# Machine-learning estimates

NbOBr2 (space group C2, #5) by ML-r2SCAN+rVV10 => vib. free energy (1000 K) -367 meV atom⁻¹
Sr10Mg5W3Mo2O30 (space group I4/m) by ML-r2SCAN + SOC => spin-splitting energy ΔE (VB) 0.0 meV